formula, symmetry, system, method, remark, result
Cd3GeO, Pnma, -, ML-r2SCAN, without LO-TO splitting, highest Γ-point phonon frequency 364 cm-1
SrSnOTe, Pnma, "Sn migration by the vacancy mechanism, charge: 3, path: the easiest", ML-r²SCAN on a learned potential's paths, -, activation energy for migration 0.8 eV
Fr2KHgF6, Fm-3m, -, ML-r2SCAN, -, predicted VBM–CBM gap 0.0 eV
"crystalline Re3Cr/a-HfO2 interface, interfacial oxygen 2 nm⁻²", -, -, ML-r2SCAN, a learned potential made the glass, unrelaxed W_sep 2.3 J m-2
BiCu6Zn5, C2/m, -, ML-r2SCAN, -, heat of formation 0.0 eV per atom
BrCl5Cs2Pd, I4mm, -, ML-HSE06, -, predicted VBM–CBM gap 2.0 eV
CuInHfSe3, P21/m, (11-2) surface, ML-r2SCAN, -, ΔE_H2O* (r2SCAN) -0.8 eV
ErRhP, P-62m, -, ML-r2SCAN, -, bulk modulus K 157 GPa
Mo0.79Pt0.21 metallic glass, -, -, ML-r2SCAN, a learned potential made the glass, energy of formation 0.1 eV per atom
BaCa2CdCl8, P2/m, -, ML-r²SCAN+U+rVV10, -, m_h* 4 m0
Fr2I6NaPu, P-4, -, ML-r²SCAN+U+rVV10, -, predicted VBM–CBM gap 1.6 eV
osmium(0001) on a niobium carbide (001) substrate, -, -, ML-r²SCAN+rVV10, this method failed a lab check, work of separation 3.7 J m-2
Bi3ClO8Si2(101) surface, Pnma, from the bulk band edges, ML-r2SCAN, -, ionization potential 6.7 eV
"I-42m Cu2ZnGeSe4(001) on F-43m ZnSe(100), fit 2", -, -, ML-r²SCAN+rVV10 with HSE06 band edges, -, valence band offset of Cu2ZnGeSe4 with respect to ZnSe -0.1 eV
ScFe5Mo2Cl2O14, Pmm2, -, ML-HSE06, -, predicted VBM–CBM gap 2.8 eV
SbAs3O6, Ibam, C on O's site, ML-r²SCAN+rVV10 with HSE06 band edges, further charges may be stable, (-/0) level relative to the valence band maximum 1.6 eV
melilite CoO7Si2Sr2, -, -, ML-r²SCAN+U, -, m_h* 18 m0
P6SiZn2, I-42d, "one silicon and one zinc atom with their lattice sites swapped, charge: 0", ML-r2SCAN, -, site-exchange energy for two neighboring atoms 1.2 eV
tetragonal Ta2Ni(211) contact on rhombohedral barium hexafluorogermanate (11-20), -, -, ML-r²SCAN+rVV10 with HSE06 band edges, this method failed a lab check, n-SBH 1.4 eV
K solute in Mo at 500 K, -, -, ML-r2SCAN, -, Gibbs energy of GB segregation -2.3 eV
a-Ge0.25Si0.07Sb0.05Se0.47S0.16, -, -, an ML model of a learned potential, -, specific mass 3.8 g/cm3
Be3Cs8GeSi4, Cm, "vacant Ge site (Va_{Ge}), at the defect's most favorable μ limit", ML-r²SCAN with HSE06 band edges, further charges may be stable, defect formation enthalpy with the Fermi energy at midgap 1.1 eV
Ca2S4Sn, I-42m, "Sn-on-Ca antisite (Sn_{Ca}), at the defect's most favorable μ limit", ML-r²SCAN with HSE06 band edges, further charges may be stable, defect formation enthalpy with the Fermi energy at midgap 0.4 eV
ML molybdenum disulfide contacted by rhodium(111), -, -, ML-r²SCAN+rVV10, -, unrelaxed work of adhesion 1.7 J m-2